Surrogate-model predictions

| Formula | Functional | Work of separation W_sep [J m-2] |
|---|---|---|
| Fm-3m RbI(110) on Pnma YAlO3(100) | ML-predicted r²SCAN+rVV10 | 0.77 |